Estimated by a model fitted to DFT

gold(100) [Fm-3m]/CuAl(10-1) [C2/m] interface / estimated r²SCAN+rVV10 / ideal work of separation (W_sep): 2.88 J m-2
tungsten trioxide (001) [P4/nmm]/copper tantalum telluride (100) [P-43m] interface / estimated r²SCAN+rVV10 / ideal work of separation (W_sep): 0.42 J m-2
P-3m1 CaZn2As2(0001) on P63/mmc LaSeF(10-12) / estimated r²SCAN+rVV10 / ideal work of separation (W_sep): 0.88 J m-2
VNi3(112) [I4/mmm]/zinc cyanamide (110) [I-42d] interface / estimated r²SCAN+rVV10 (remark: this method failed a lab check: work of separation) / ideal work of separation (W_sep): 1.35 J m-2
copper(111) [Fm-3m]/niobium phosphide (101) [I41md] interface / estimated r²SCAN+rVV10 / ideal work of separation (W_sep): 3 J m-2
tantalum diboride (0001) [P6/mmm]/MgCu2(111) [Fd-3m] interface / estimated r²SCAN+rVV10 / ideal work of separation (W_sep): 4.2 J m-2
Fm-3m KI(110) on P4/nmm LaOCl(001) / estimated r²SCAN+rVV10 / ideal work of separation (W_sep): 0.24 J m-2
P6/mmm ZrB2(0001) on P63/mmc Mg(0001) / estimated r²SCAN+rVV10 / ideal work of separation (W_sep): 4.09 J m-2